At the ML-r²SCAN level, Ti9V3CuSi3 (Pnma) shows an Im ε_inter at ħω = 0.5 eV of 79.